Task: estimate the ML-r²SCAN+rVV10 with HSE06 band edges result for a SrO (100) (Fm-3m)/CuInSe2 (110) (I-42d) junction.
Answer: band offset VBM(SrO) − VBM(CuInSe2) -1.51 eV

Task: estimate the ML-r²SCAN+rVV10 with HSE06 band edges result for a Li2S (110) (Fm-3m)/Ca3SiO (001) (Pnma) junction.
Answer: band offset VBM(Li2S) − VBM(Ca3SiO) -3.83 eV